Q: What does ML-r2SCAN+U give for the (100) orthorhombic strontium lutetium oxide Sr4LuO9 surface [Pnma, orthorhombic]?
A: The ionization potential is 4.3 eV.